formula  space group  theory  remark  predicted E_gap [eV]
Ag2MgY8  C2/c, No. 15  ML-r2SCAN  -  0.0
BiGeSe4  P63/mmc  ML-r2SCAN+rVV10  -  0.0
K3PO3Se  P21/m  ML-r2SCAN  -  4.0
AuNi2La6  P21/c, No. 14  ML-r2SCAN  -  0.0
AlCa2F7  Pnma, No. 62  ML-r2SCAN+rVV10  -  7.7
NbTaZr16K2Sb4C16  P3, No. 143  ML-r2SCAN  -  0.0
Sc5InSiC2S2  Pmm2  ML-r2SCAN  -  0.0
B9H12N8  P-1  ML-r2SCAN+rVV10  -  4.3
Tm6Ti4As2IrSN4  Cm, No. 8  ML-r2SCAN  4f levels left out  0.0
Mg6SiO8  Fm-3m, No. 225  ML-rev-vdW-DF2  -  5.1
SrCaBi4O8  R3m  ML-r2SCAN  -  1.7
Mn3Tl2F8  R-3m, No. 166  ML-r2SCAN+U  -  3.2